Estimates, from a fitted model

# ML-estimated formation enthalpy per atom [eV/atom]; ML-estimated shear modulus [gigapascals]; ML-estimated volume per atom [Å³ per atom]; ML-estimated polycrystalline bulk modulus [gigapascals]; ML-estimated melting point [K]
Rb4HgI6 | -1.34, 5.0, 45.0, 10.5, 698
Ni(InO2)2 | -1.71, 60, 12.01, 178, 2030
Ga3Co2 (P-4c2) | -0.28, 71, 13.45, 148, 1183
Ti3W7 | -0.04, 104, 16.23, 246, 2786
Co7.2Mo5.8 | -0.05, 85, 12.79, 243, 1631
Mn2Te3Se8 | -0.27, 15.1, 26.1, 27.0, 778
caesium ozonide (CsO3) | -0.68, 6.2, 21.4, 15.9, 573
ferrous hydride (FeH2) | 0.00, 71, 6.18, 117, 897
Pt0.1Ru0.9 | -0.01, 178, 13.77, 312, 2414
Na3AlN2 | -0.61, 36.5, 13.73, 65, 1173
Co0.17Zn0.83Fe2O4 | -1.74, 62, 10.65, 178, 1690
InClO | -1.70, 22.0, 19.05, 37.2, 1362
NbPtN4 | -0.10, 107, 10.87, 183, 1434
antimonyl iodide (SbOI) | -0.93, 15.2, 25.4, 25.8, 747
OsIn (Pm-3m) | 0.21, 76, 17.08, 185, 1854
LiBrO3 | -0.74, 19.4, 13.27, 30.4, 567